Neural-network predictions for materials that may not exist.

Q: What does ML-r2SCAN+rVV10 give for SrTa21Te6S39 (I4/mmm)?
A: The plasma energy is 1.63 eV.